{"formula": "crystalline NbTa on amorphous ZrO2", "xc": "ML-DFT (r2SCAN)", "remark": "a learned potential made the glass; this method failed a lab check", "effective work function [eV]": 3.63}
{"formula": "Co3Y in contact with amorphous HfO2", "xc": "ML-DFT (r2SCAN)", "remark": "a learned potential made the glass; this method failed a lab check", "effective work function [eV]": 3.48}
{"formula": "Sn in contact with amorphous ZrO2", "xc": "ML-DFT (r2SCAN)", "remark": "a learned potential made the glass; this method failed a lab check", "effective work function [eV]": 4.21}
{"formula": "Y3Ir in contact with amorphous HfO2, interfacial oxygen 7 nm⁻²", "xc": "ML-DFT (r2SCAN)", "remark": "a learned potential made the glass; this method failed a lab check", "effective work function [eV]": 3.33}
{"formula": "CdNi on amorphous Al2O3 with 2 O/nm² between them", "xc": "ML-DFT (r2SCAN)", "remark": "a learned potential made the glass; this method failed a lab check", "effective work function [eV]": 4.52}
{"formula": "crystalline Ti3W in contact with amorphous Al2O3", "xc": "ML-DFT (r2SCAN)", "remark": "a learned potential made the glass; this method failed a lab check", "effective work function [eV]": 3.77}
{"formula": "Pt3Mo on amorphous HfO2", "xc": "ML-DFT (r2SCAN)", "remark": "a learned potential made the glass; this method failed a lab check", "effective work function [eV]": 4.73}
{"formula": "largely disordered La3Ru in contact with amorphous HfO2, interfacial oxygen 2 nm⁻²", "xc": "ML-DFT (r2SCAN)", "remark": "a learned potential made the glass; this method failed a lab check", "effective work function [eV]": 3.30}
{"formula": "crystalline V in contact with amorphous HfSiO4", "xc": "ML-DFT (r2SCAN)", "remark": "a learned potential made the glass; this method failed a lab check", "effective work function [eV]": 4.06}
{"formula": "crystalline Ti3YN4 in contact with amorphous ZrO2", "xc": "ML-DFT (r2SCAN)", "remark": "a learned potential made the glass; this method failed a lab check", "effective work function [eV]": 3.57}
{"formula": "Ni3Ir in contact with amorphous Al2O3, interfacial oxygen 4.5 nm⁻²", "xc": "ML-DFT (r2SCAN)", "remark": "a learned potential made the glass; this method failed a lab check", "effective work function [eV]": 5.52}
{"formula": "Y3Mg on amorphous HfO2", "xc": "ML-DFT (r2SCAN)", "remark": "a learned potential made the glass; this method failed a lab check", "effective work function [eV]": 3.28}
{"formula": "crystalline Pt3W on amorphous ZrO2", "xc": "ML-DFT (r2SCAN)", "remark": "a learned potential made the glass; this method failed a lab check", "effective work function [eV]": 4.71}
{"formula": "Nb3Cr on amorphous HfO2", "xc": "ML-DFT (r2SCAN)", "remark": "a learned potential made the glass; this method failed a lab check", "effective work function [eV]": 3.73}
{"formula": "InSr in contact with amorphous HfSiO4", "xc": "ML-DFT (r2SCAN)", "remark": "a learned potential made the glass; this method failed a lab check", "effective work function [eV]": 3.65}
{"formula": "largely disordered Zr3Pd in contact with amorphous Al2O3, interfacial oxygen 7 nm⁻²", "xc": "ML-DFT (r2SCAN)", "remark": "a learned potential made the glass; this method failed a lab check", "effective work function [eV]": 3.49}
{"formula": "crystalline VN in contact with amorphous Al2O3, interfacial oxygen 7 nm⁻²", "xc": "ML-DFT (r2SCAN)", "remark": "a learned potential made the glass; this method failed a lab check", "effective work function [eV]": 5.71}
{"formula": "W3Ir in contact with amorphous Al2O3, interfacial oxygen 4.5 nm⁻²", "xc": "ML-DFT (r2SCAN)", "remark": "a learned potential made the glass; this method failed a lab check", "effective work function [eV]": 4.71}
{"formula": "Pb3Ir in contact with amorphous HfSiO4", "xc": "ML-DFT (r2SCAN)", "remark": "a learned potential made the glass; this method failed a lab check", "effective work function [eV]": 4.23}
{"formula": "largely disordered CaRu in contact with amorphous Al2O3", "xc": "ML-DFT (r2SCAN)", "remark": "a learned potential made the glass; this method failed a lab check", "effective work function [eV]": 3.25}
{"formula": "Bi3N in contact with amorphous ZrO2, interfacial oxygen 7 nm⁻²", "xc": "ML-DFT (r2SCAN)", "remark": "a learned potential made the glass; this method failed a lab check", "effective work function [eV]": 4.85}
{"formula": "crystalline ZrN on amorphous Al2O3", "xc": "ML-DFT (r2SCAN)", "remark": "a learned potential made the glass; this method failed a lab check", "effective work function [eV]": 3.02}
{"formula": "crystalline Cu3W in contact with amorphous HfSiO4", "xc": "ML-DFT (r2SCAN)", "remark": "a learned potential made the glass; this method failed a lab check", "effective work function [eV]": 4.34}
{"formula": "V3Cr on amorphous Al2O3 with 7 O/nm² between them", "xc": "ML-DFT (r2SCAN)", "remark": "a learned potential made the glass; this method failed a lab check", "effective work function [eV]": 4.45}
{"formula": "TcSi3 in contact with amorphous HfO2, interfacial oxygen 2 nm⁻²", "xc": "ML-DFT (r2SCAN)", "remark": "a learned potential made the glass; this method failed a lab check", "effective work function [eV]": 4.01}
{"formula": "crystalline Zr3ScN4 on amorphous HfO2 with 2 O/nm² between them", "xc": "ML-DFT (r2SCAN)", "remark": "a learned potential made the glass; this method failed a lab check", "effective work function [eV]": 3.89}
{"formula": "Mg3Al in contact with amorphous ZrO2", "xc": "ML-DFT (r2SCAN)", "remark": "a learned potential made the glass; this method failed a lab check", "effective work function [eV]": 3.51}
{"formula": "NbTc in contact with amorphous ZrO2", "xc": "ML-DFT (r2SCAN)", "remark": "a learned potential made the glass; this method failed a lab check", "effective work function [eV]": 3.99}
{"formula": "Ta on amorphous HfSiO4 with 4.5 O/nm² between them", "xc": "ML-DFT (r2SCAN)", "remark": "a learned potential made the glass; this method failed a lab check", "effective work function [eV]": 4.24}
{"formula": "Zr3Ti in contact with amorphous Al2O3", "xc": "ML-DFT (r2SCAN)", "remark": "a learned potential made the glass; this method failed a lab check", "effective work function [eV]": 3.69}
{"formula": "largely disordered Rh3Y on amorphous HfO2 with 4.5 O/nm² between them", "xc": "ML-DFT (r2SCAN)", "remark": "a learned potential made the glass; this method failed a lab check", "effective work function [eV]": 4.59}
{"formula": "crystalline Cu3Nb on amorphous SiO2", "xc": "ML-DFT (r2SCAN)", "remark": "a learned potential made the glass; this method failed a lab check", "effective work function [eV]": 4.11}